{"compound": "Zr21.4Y9.6Al4.6O64.3 glass", "method": "ML-r²SCAN+rVV10", "remark": "a learned potential made the glass", "formation energy [eV/atom]": -3.68}
{"compound": "SiC:H glass (55 at.% Si, 37 at.% C and 8 at.% H, density 2.535 g/cm³)", "method": "ML-r²SCAN+rVV10", "remark": "a learned potential made the glass", "formation energy [eV/atom]": 0.20}
{"compound": "Si12.8Zr11.8Hf7.1La2O66.3 glass", "method": "ML-r²SCAN+rVV10", "remark": "a learned potential made the glass", "formation energy [eV/atom]": -3.40}
{"compound": "Bi22.2P11.5Sr2.2O64.2 glass", "method": "ML-r²SCAN+rVV10", "remark": "a learned potential made the glass", "formation energy [eV/atom]": -1.90}
{"compound": "Ta13.5Ga10.8W6.5O69.3 glass", "method": "ML-r²SCAN+rVV10", "remark": "a learned potential made the glass", "formation energy [eV/atom]": -2.52}
{"compound": "AgS glass (atomic ratio Ag:S = 59:41)", "method": "ML-r²SCAN+rVV10", "remark": "a learned potential made the glass", "formation energy [eV/atom]": -0.05}
{"compound": "glassy MnLuSi (atomic ratio Mn:Lu:Si = 65:24:11)", "method": "ML-r²SCAN", "remark": "a learned potential made the glass", "formation energy [eV/atom]": -0.05}
{"compound": "Al34.4Zr4.7O60.9 glass", "method": "ML-r²SCAN+rVV10", "remark": "a learned potential made the glass", "formation energy [eV/atom]": -3.28}
{"compound": "amorphous Ti90Si10 oxide", "method": "ML-r²SCAN+rVV10", "remark": "a learned potential made the glass", "formation energy [eV/atom]": -3.25}
{"compound": "amorphous Pt76B24 oxide", "method": "ML-r²SCAN+rVV10", "remark": "a learned potential made the glass", "formation energy [eV/atom]": -1.31}
{"compound": "glassy AlW (atomic ratio Al:W = 68:32, density 2.738 g/cm³)", "method": "ML-r²SCAN+rVV10", "remark": "a learned potential made the glass", "formation energy [eV/atom]": 0.28}
{"compound": "amorphous Hf38Ta37Ba25 oxide", "method": "ML-r²SCAN+rVV10", "remark": "a learned potential made the glass", "formation energy [eV/atom]": -3.42}
{"compound": "PdSiBH glass (atomic ratio Pd:Si:B:H = 16:22:59:3, density 2.903 g/cm³)", "method": "ML-r²SCAN+rVV10", "remark": "a learned potential made the glass", "formation energy [eV/atom]": 0.20}
{"compound": "amorphous B58Si33Ti9 oxynitride with 17% N", "method": "ML-r²SCAN+rVV10", "remark": "a learned potential made the glass", "formation energy [eV/atom]": -2.38}
{"compound": "InGeTe glass (atomic ratio In:Ge:Te = 6:26:68)", "method": "ML-r²SCAN+rVV10", "remark": "a learned potential made the glass", "formation energy [eV/atom]": 0.01}
{"compound": "GeTeSe glass (atomic ratio Ge:Te:Se = 10:12:78)", "method": "ML-r²SCAN+rVV10", "remark": "a learned potential made the glass", "formation energy [eV/atom]": 0.01}
{"compound": "Hf26.7Al8.8Zr4.4O30.1N30.1 glass", "method": "ML-r²SCAN+rVV10", "remark": "a learned potential made the glass", "formation energy [eV/atom]": -2.59}
{"compound": "amorphous Si64B22Pt14 oxynitride with 41% N", "method": "ML-r²SCAN+rVV10", "remark": "a learned potential made the glass", "formation energy [eV/atom]": -1.91}
{"compound": "amorphous In47Al39S14 oxide", "method": "ML-r²SCAN+rVV10", "remark": "a learned potential made the glass", "formation energy [eV/atom]": -2.40}
{"compound": "GaSiNH glass (atomic ratio Ga:Si:N:H = 13:35:15:37, density 2.273 g/cm³)", "method": "ML-r²SCAN+rVV10", "remark": "a learned potential made the glass", "formation energy [eV/atom]": -0.13}
{"compound": "ZnH glass (atomic ratio Zn:H = 77:23, density 2.090 g/cm³)", "method": "ML-r²SCAN+rVV10", "remark": "a learned potential made the glass", "formation energy [eV/atom]": 0.12}
{"compound": "amorphous P67Sn17W16 oxide", "method": "ML-r²SCAN+rVV10", "remark": "a learned potential made the glass", "formation energy [eV/atom]": -2.19}
{"compound": "glassy NiTaB (atomic ratio Ni:Ta:B = 67:22:11)", "method": "ML-r²SCAN", "remark": "a learned potential made the glass", "formation energy [eV/atom]": -0.16}
{"compound": "amorphous Si64B22La10Zn4 oxide", "method": "ML-r²SCAN+rVV10", "remark": "a learned potential made the glass", "formation energy [eV/atom]": -2.93}